Estimated by a model fitted to DFT

Task: estimate the ML-predicted r2SCAN+rVV10 result for orthorhombic BaCeO3(010) with a trigonal HfS2(0001) overlayer.
Answer: work of separation 0.6 J/m²

Q: What does ML-predicted r2SCAN+rVV10 give for tetragonal TiSb2(110) with an orthorhombic Ag3Sn(001) overlayer?
A: The work of separation is 1.7 J/m².